{"compound": "Na3AlO3", "space_group": "C2/c", "system": "(10-1) surface, from the bulk band edges", "method": "ML-r²SCAN", "VBM depth below vacuum [eV]": 4.25}
{"compound": "(0001)-oriented Mg₃CaNb₂O₉ surface", "space_group": "P3̄m1, No. 164", "system": "from the bulk band edges", "method": "ML-HSE", "VBM depth below vacuum [eV]": 5.77}
{"compound": "BaMnPF", "space_group": "P4/nmm", "system": "(110) surface, from the bulk band edges", "method": "ML-HSE", "VBM depth below vacuum [eV]": 3.82}
{"compound": "(0001)-oriented MnCrZrO₇ surface", "space_group": "P3̄, No. 147", "system": "from the bulk band edges", "method": "ML-r²SCAN", "VBM depth below vacuum [eV]": 8.80}
{"compound": "(105)-oriented Ba₂Ag₂NiS₂Se₂ surface", "space_group": "I4/mmm, No. 139", "system": "from the bulk band edges", "method": "ML-r²SCAN", "VBM depth below vacuum [eV]": 4.41}
{"compound": "(100)-oriented CaMnFeF₆ surface", "space_group": "P4₂nm, No. 102", "system": "from the bulk band edges", "method": "ML-r2SCAN+U", "VBM depth below vacuum [eV]": 5.98}
{"compound": "HgWO4", "space_group": "Pbcn", "system": "(100) surface, from the bulk band edges", "method": "ML-r2SCAN+rVV10", "VBM depth below vacuum [eV]": 7.32}
{"compound": "(001)-oriented strontium diarsenate surface", "space_group": "C2/m, No. 12", "system": "from the bulk band edges", "method": "ML-r²SCAN", "VBM depth below vacuum [eV]": 7.24}
{"compound": "(100)-oriented RbB₅O₈ surface", "space_group": "P2₁/c, No. 14", "system": "from the bulk band edges", "method": "ML-HSE", "VBM depth below vacuum [eV]": 8.59}
{"compound": "(111)-oriented hafnium(IV) oxide surface", "space_group": "Fm3̄m, No. 225", "system": "from the bulk band edges", "method": "ML-r²SCAN", "VBM depth below vacuum [eV]": 7.16}
{"compound": "(112̄0)-oriented Na₃VO₃Se surface", "space_group": "R3c, No. 161", "system": "from the bulk band edges", "method": "ML-HSE", "VBM depth below vacuum [eV]": 5.11}
{"compound": "(001)-oriented BaSrCu₂S₃ surface", "space_group": "C2, No. 5", "system": "from the bulk band edges", "method": "ML-HSE", "VBM depth below vacuum [eV]": 3.80}
{"compound": "(110)-oriented CdRhF₅ surface", "space_group": "C2/c, No. 15", "system": "from the bulk band edges", "method": "ML-HSE", "VBM depth below vacuum [eV]": 8.47}
{"compound": "(010)-oriented Ac₂Si₂S₇ surface", "space_group": "Pc, No. 7", "system": "from the bulk band edges", "method": "ML-r²SCAN", "VBM depth below vacuum [eV]": 6.36}
{"compound": "(112̄3)-oriented TlAcSe₂ surface", "space_group": "R3̄m, No. 166", "system": "from the bulk band edges", "method": "ML-r2SCAN+rVV10", "VBM depth below vacuum [eV]": 4.38}
{"compound": "SrIn2P2", "space_group": "P63/mmc", "system": "(10-12) surface, from the bulk band edges", "method": "ML-r²SCAN", "VBM depth below vacuum [eV]": 3.28}
{"compound": "(0001)-oriented TlCaIO₆ surface", "space_group": "P3̄1c, No. 163", "system": "from the bulk band edges", "method": "ML-HSE", "VBM depth below vacuum [eV]": 8.01}
{"compound": "(100)-oriented CuAs₂O₆ surface", "space_group": "C2/c, No. 15", "system": "from the bulk band edges", "method": "ML-HSE", "VBM depth below vacuum [eV]": 9.14}
{"compound": "ZnGaAsS", "space_group": "R3m", "system": "(11-20) surface, from the bulk band edges", "method": "ML-r²SCAN", "VBM depth below vacuum [eV]": 5.31}
{"compound": "(010)-oriented silver iron oxide surface", "space_group": "Pna2₁, No. 33", "system": "from the bulk band edges", "method": "ML-r²SCAN", "VBM depth below vacuum [eV]": 6.04}
{"compound": "(301)-oriented BaAl₂GeS₆ surface", "space_group": "I2₁3, No. 199", "system": "from the bulk band edges", "method": "ML-r²SCAN", "VBM depth below vacuum [eV]": 6.71}
{"compound": "Ca2ZnMoO6", "space_group": "P21/c", "system": "(10-1) surface, from the bulk band edges", "method": "ML-r²SCAN", "VBM depth below vacuum [eV]": 6.89}
{"compound": "(31̄0)-oriented Sr₆YMn(ScO₃)₆ surface", "space_group": "P1̄, No. 2", "system": "from the bulk band edges", "method": "ML-r2SCAN+U", "VBM depth below vacuum [eV]": 4.18}
{"compound": "(100)-oriented Ba₂Hf₃O₈ surface", "space_group": "C2/m, No. 12", "system": "from the bulk band edges", "method": "ML-r²SCAN", "VBM depth below vacuum [eV]": 3.13}